Machine-learning estimates, not calculations

Formula & Theory & Remark & Work of separation W_sep [J m⁻²] \\
\hline
tetragonal SrNb₄O₆(001)/cubic CoCr₂O₄(100) & estimated r2SCAN+rVV10 & this method failed a lab check: work of separation & 2.53 \\
Hf(0001)/InTaO₄(−111) interface & estimated r2SCAN+rVV10 & this method failed a lab check: a work of adhesion's change between two substrates & 3.32 \\